Machine-learning estimates, not calculations

Q: What does estimated r2SCAN give for migration of the Ta interstitial in CaF2 (Fm-3m, No. 225) (fluorite-type, net charge +5)?
A: The migration barrier is 3.34 eV.

Task: estimate the ML-predicted r2SCAN result for migration of the Hf interstitial in YF3 (Pnma, No. 62) (orthorhombic, doubly positive).
Answer: migration barrier 1.94 eV

Task: estimate the ML-HSE06 result for Ta migration by the interstitial mechanism in Sc2O3 (Ia-3) (bixbyite, charge +1).
Answer: migration barrier 2.26 eV

Q: What does ML-estimated HSE06 give for migration of the Ta_{In}–Vac_{In} pair in In2O3 (Ia-3, No. 206) (bixbyite, singly negative)?
A: The migration barrier is 3.09 eV.

Q: What does ML-HSE06 give for migration of the Ar interstitial in Y2O3 (Ia-3, No. 206) (bixbyite, net charge 0)?
A: The migration barrier is 1.68 eV.

Q: What does ML-r2SCAN give for Au migration by the interstitial mechanism in AlAs (F-43m) (zinc-blende, charge +1)?
A: The migration barrier is 0.47 eV.

Q: What does ML-predicted r2SCAN give for migration of the B_{Mg}–Vac_{Mg} pair in MgO (singly negative)?
A: The migration barrier is 2.1 eV.

Task: estimate the ML-predicted r2SCAN result for migration of the W interstitial in Al2O3 (R-3c, No. 167) (corundum, net charge +6).
Answer: migration barrier 5.01 eV

Q: What does ML-predicted HSE06 give for Sn migration by the interstitial mechanism in ZrSiO4 (I41/amd) (zircon-type, charge +4)?
A: The migration barrier is 1.3 eV.

Task: estimate the ML-r2SCAN result for migration of the Pt interstitial in YOF (R-3m, No. 166) (rhombohedral, net charge 0).
Answer: migration barrier 1.44 eV

Q: What does ML-predicted r2SCAN give for migration of the C_{Te}–Vac_{Te} pair in ZnTe (doubly negative)?
A: The migration barrier is 2.16 eV.

Task: estimate the ML-r2SCAN result for migration of the B interstitial in GeO2 (P3121, No. 152) (α-quartz, net charge 0).
Answer: migration barrier 2.02 eV

Task: estimate the ML-HSE06 result for W migration by the interstitial mechanism in ZnS (F-43m) (zinc-blende, charge +3).
Answer: migration barrier 1.48 eV

Task: estimate the ML-estimated HSE06 result for migration of the Be_{Si}–Vac_{Si} pair in Si (net charge 0).
Answer: migration barrier 1.8 eV

Q: What does ML-r2SCAN give for migration of the F_{As}–Vac_{As} pair in GaAs (singly negative)?
A: The migration barrier is 2.67 eV.

Q: What does estimated r2SCAN give for migration of the Pd interstitial in Si2N2O (Cmc21, No. 36) (orthorhombic, doubly positive)?
A: The migration barrier is 0.76 eV.

Q: What does ML-estimated r2SCAN give for migration of the Ba_{Ge}–Vac_{Ge} pair in Ge (doubly negative)?
A: The migration barrier is 2.24 eV.

Task: estimate the ML-predicted r2SCAN result for migration of the Zn_{Ti}–Vac_{Ti} pair in TiO2 (P42/mnm, No. 136) (rutile, net charge -6).
Answer: migration barrier 1.6 eV

Q: What does ML-estimated r2SCAN give for C-vacancy-assisted migration of C-site Mn in diamond-cubic C (doubly positive)?
A: The migration barrier is 8.19 eV.

Task: estimate the ML-estimated r2SCAN result for migration of the Bi_{C}–Vac_{C} pair in SiC (P63mc, No. 186) (4H, net charge 0).
Answer: migration barrier 5.14 eV

Task: estimate the ML-predicted r2SCAN result for migration of the H_{Ta}–Vac_{Ta} pair in TaC (Fm-3m, No. 225) (rock-salt).
Answer: migration barrier 3.35 eV

Task: estimate the ML-estimated r2SCAN result for migration of the Au interstitial in BAs (F-43m, No. 216) (zinc-blende, singly positive).
Answer: migration barrier 1.2 eV

Task: estimate the ML-predicted r2SCAN result for migration of the Au interstitial in ZnO (triply positive).
Answer: migration barrier 1.28 eV

Task: estimate the ML-r2SCAN result for migration of the C_{O}–Vac_{O} pair in HfO2 (P21/c, No. 14) (monoclinic, doubly positive).
Answer: migration barrier 2.36 eV